Estimates, from a fitted model

Columns: ML-estimated Debye temperature [kelvins]; ML-estimated heat conductivity [W/(m K)]; ML-estimated highest zone-centre phonon frequency [cm^-1]
KAlSi is 353 6.5 416
Pr0.4Nd0.6Al2 is 365 15.1 321
K0.95Mn1.8042Zn0.0558Se2 is 192 1.77 246
Mo0.39Ge0.61 (Im-3m) is 495 7.5 301
TaZnNi2Ge2 is 351 14.6 301
Co2CuSeS3 is 332 4.62 393
NaPrO2 is 390 3.08 448
CuB4O7 is 919 13.1 1317
Ba2Te0.95W0.05CuO6 is 344 2.27 746
La0.9Ce0.1RhSi3 is 385 15.5 415
YCo2Bi2Se2O4 is 237 1.55 521
Ho3RbSnS7 is 245 1.06 374
Tm2As7Pd12 is 222 7.2 251
Pt6W6C is 326 12.8 399
Ga1.98Al0.02O3 is 561 10.9 767
CaN2Pd2 is 368 12.8 727
TbYCr2C3 is 441 8.2 785
Al5Zn2Ag3S11 is 309 1.10 475
EuPt2Bi2 is 139 12.0 158
YSi3 is 468 19.1 402
BaPt4Sb12 is 217 2.51 187
Sr2Co0.59Fe0.41Te0.89O6 is 409 2.47 748
W0.9Zn0.1 is 355 58 246
SrCsFe4As4 is 262 2.33 286